formula; space group; case; method; remark; result
In3AsP2; Cc, No. 9; H(i); ML-HSE06 hybrid DFT; further charges may be stable; trap level Et − Ev (+1/0) 1.07 eV
Ca2OHI; Pnma, No. 62; (0 1 1)-oriented surface; ML-r2SCAN+rVV10; -; specific surface energy 0.51 J/m²
84.7BaO-5.8La2O3-9.5HfO2 glass (mol%); -; -; ML-r2SCAN+rVV10; a learned potential made the glass; elastic modulus 43.2 GPa
Ca3As4; P2/c; -; ML-HSE06 hybrid DFT; -; high-frequency dielectric constant ε∞ 10.5
Ba3GaAs3; P31m; at 300 K; ML-r2SCAN meta-GGA; -; lattice thermal conductivity κ_pure of isotopically pure material 1.27 W/m·K
Ta dissolved in Ti at 650 K; -; -; ML-r2SCAN meta-GGA; -; GB segregation free energy -0.21 eV
LiKSO4; Pna2_1, No. 33; -; ML-HSE06 with spin-orbit coupling where it matters, over all directions; -; me* 0.57 m_0
CoP3 skutterudite; -; Si(P); ML-HSE06 hybrid DFT; further charges may be stable; trap level Et − Ev (+1/0) 0.01 eV
Fe11Ti5; P4mm, No. 99; (1 1 4)-oriented surface; ML-RPBE; -; adsorption energy of atomic nitrogen at the GGA-RPBE level -1.87 eV
V2CaO4; C222_1, No. 20; -; ML-r2SCAN+U; -; me* 11.6 m_0
In0.3125Ga0.6875As0.125Sb0.875/In0.25Al0.75As0.875P0.125 on InP(110); -; -; ML-HSE06+SOC; this method failed a lab check; valence band offset (first layer relative to the second layer) 1.29 eV
HfNdO3; Pnma, No. 62; (1 0 0)-oriented surface, from the bulk band edges; ML-HSE06 hybrid DFT; 4f levels left out; ionization energy 3.46 eV
Hf2Sn3Te7; Cmc2_1, No. 36; (1 1 1)-oriented surface; ML-r2SCAN+rVV10; -; ionization energy 4.84 eV
Al3Cu; P4/mmm, No. 123; (1 0 2)-oriented surface; ML-r2SCAN meta-GGA; -; work function φ 4.23 eV
Mg3MnTe4; Pmn21; Mn-site C; ML-r2SCAN+rVV10 with HSE06 band edges; further charges may be stable; trap level Et − Ev (0/−1) 1.83 eV
Al4AsP3; Pmn2_1, No. 31; (0 1 0)-oriented surface; ML-r2SCAN+rVV10; -; ionization energy 5.86 eV
AlLiNa2F6; P2_1/c, No. 14; temp. 300 K; ML-r2SCAN meta-GGA; -; lattice thermal conductivity κ_pure of isotopically pure material 2.23 W/m·K
BaPdS; R3m, No. 160; (10-14)-oriented surface; an ML model of the study of adsorption in HSE06 (starting from r2SCAN's structures); -; H adsorption energy (HSE06) -0.09 eV
71.8GeO2-28.2Nb2O5 glass (mol%); -; -; ML-r2SCAN+rVV10; a learned potential made the glass; formation energy E_f -2.24 eV per atom
CrP2 on CdZnTe2(001); -; -; ML-r2SCAN meta-GGA; -; interface energy E_int 1.32 J/m²
Pd6HfLa; Fm-3m, No. 225; (1 0 0)-oriented surface; ML-r2SCAN meta-GGA; -; specific surface energy 1.62 J/m²
Ta5Hf3C4; Pmc2_1, No. 26; (0 1 0)-oriented surface; ML-r2SCAN meta-GGA; -; work function φ 3.72 eV
Fe(110)/Ti-terminated Ti2SC(0001); -; -; ML-r2SCAN+rVV10; this method failed a lab check; W_sep 4.59 J/m²
P dissolved in Rh at 550 K; -; -; ML-r2SCAN meta-GGA; -; GB segregation free energy -1.49 eV